Compound; Symmetry; Method; Single-crystal elastic constant C66 [GPa]
Cr4CoAlB4; P21; ML-r2SCAN; 198.5